Approximate values from a learned model for known or invented materials (not first-principles results).

With ML-r²SCAN+rVV10 with HSE06 band edges, we obtain for Lu (0001) on WS$_2$ (0001) (remark: this method failed a lab check) a Schottky barrier Φ$_n$ of 0.55 eV.
Calculations on the 4H-SiC/a-Al$_{0.7}$B$_{0.3}$O$_{0.91}$N$_{0.39}$ interface with ML-r²SCAN with hybrid band edges (remark: a learned potential made the glass; this method failed a lab check) yield a conduction band step from 4H-SiC to Al$_{0.7}$B$_{0.3}$O$_{0.91}$N$_{0.39}$ of 1.29 eV.
With ML-r2SCAN, we obtain for ZnIrF6 (space group P-1) (temperature: 300) an isotopically pure average lattice thermal conductivity at 300 K (r2SCAN, BTE) of 4.8 W/m·K.
Calculations on Ba$_2$F$_5$O$_8$Rh$_3$Si$_2$ (space group No. 32) (absolute temperature 300 K) with ML-r2SCAN yield a κ$_L$ (isotopically pure) of 2.55 W/m·K.
Calculations on BiCoO3 (space group Pnma) with ML-r²SCAN+U (remark: without LO-TO splitting) yield a highest-frequency Γ mode without LO–TO splitting of 598 cm^-1.
Calculations on Ho$_2$Nb$_2$O$_{14}$PbV$_2$ (space group No. 1) with ML-r2SCAN (remark: without LO-TO splitting) yield a highest-frequency Γ mode without LO–TO splitting of 927 cm^-1.
Calculations on Ba (110) deposited on LiTaO$_3$ (10−10) with ML-r²SCAN+rVV10 (remark: this method failed a lab check) yield a work of separation of 1.32 J m-2.
Calculations on Zn7CoNiPd15 (space group C2/m) with ML-r2SCAN yield an estimated bandgap energy of 0.00 eV.